Properties predicted by machine learning.

compound, functional, remark, predicted Tauc gap [eV]
amorphous 60.1SiO2-19.7CaO-9.3Al2O3-10.9TiO2 (mol%), ML-r²SCAN with HSE06's shift, a learned potential made the glass; this method failed a lab check, 4.73
amorphous Hf0.55Lu0.45O0.61N0.777, ML-r²SCAN with HSE06's shift, a learned potential made the glass; this method failed a lab check, 3.13
amorphous 83.7TiO2-16.3Y2O3 (mol%), ML-r²SCAN with HSE06's shift, a learned potential made the glass; this method failed a lab check, 4.19
amorphous 47.7Ta2O5-48.5TiO2-3.8Sc2O3 (mol%), ML-r²SCAN with HSE06's shift, a learned potential made the glass; this method failed a lab check, 4.34
amorphous Zr0.84Sc0.16O0.678N0.828, ML-r²SCAN with HSE06's shift, a learned potential made the glass; this method failed a lab check, 2.92
amorphous 44.9Al2O3-33.3SiO2-21.7HfO2 (mol%), ML-r²SCAN with HSE06's shift, a learned potential made the glass; this method failed a lab check, 6.09
amorphous 41.3Al2O3-55.1ZrO2-3.6P2O5 (mol%), ML-r²SCAN with HSE06's shift, a learned potential made the glass; this method failed a lab check, 5.48
amorphous Ga34Te52Se14, ML-r²SCAN with HSE06's shift, a learned potential made the glass; this method failed a lab check, 0.94
amorphous In23Ge56Te21, ML-r²SCAN with HSE06's shift, a learned potential made the glass; this method failed a lab check, 0.27
amorphous Ge5Se86Te9, ML-r²SCAN with HSE06's shift, a learned potential made the glass; this method failed a lab check, 1.29
amorphous Ta66Si34 oxide, ML-r²SCAN with HSE06's shift, a learned potential made the glass; this method failed a lab check, 4.92
amorphous Ge22Sn9Se55Te14, ML-r²SCAN with HSE06's shift, a learned potential made the glass; this method failed a lab check, 1.11
amorphous Al83Ca13Si4 oxide, ML-r²SCAN with HSE06's shift, a learned potential made the glass; this method failed a lab check, 5.63
amorphous 57SiO2-43TiO2 (mol%), ML-r²SCAN with HSE06's shift, a learned potential made the glass; this method failed a lab check, 4.62
amorphous Ta84Ti16 oxide, ML-r²SCAN with HSE06's shift, a learned potential made the glass; this method failed a lab check, 4.47
amorphous Ti57P29Nb14 oxide, ML-r²SCAN with HSE06's shift, a learned potential made the glass; this method failed a lab check, 4.15